Machine-learning estimates (not first-principles results)

CsAu2Cd2 [I4/mmm]; ML-r2SCAN+rVV10; predicted energy gap 0.00 eV
Cu2MgO2 [F-43m]; ML-DFT-HSE06; high-frequency dielectric constant 4.47